Learned estimates of DFT results for possibly hypothetical materials (not first-principles results)

ML-r2SCAN predicts that melilite-type Y2Be2SiO7 has an electron effective mass of 0.9 m0.
ML-r²SCAN+rVV10 predicts that Hf2TiPbS8 (space group P21) has an electron effective mass of 1.1 m0.
ML-r²SCAN+rVV10 predicts that S14H7Cl2IN2O3 (space group P-1) has an electron effective mass of 5 m0.
ML-r2SCAN predicts that BaB2Se6 (space group C2/m) has an electron effective mass of 0.9 m0.
ML-r2SCAN gives Au3PO4·7H2O (space group P21) an electron effective mass of 1.5 m0.
ML-r²SCAN+rVV10 gives C6H15Cl3N3Sc (space group P1) an electron effective mass of 20 m0.
ML-r²SCAN+rVV10 gives Na2LiGdBr6 (space group Fm-3m) an electron effective mass of 24 m0.
ML-r2SCAN gives K3Rb7Nb3O17 (space group P2/c) an electron effective mass of 18 m0.